## ordered Cd0.5Hg0.5S (space group P1)
ML-HSEsol results
remark: without LO-TO splitting
maximum zone-center phonon frequency (no LO-TO splitting): 334 1/cm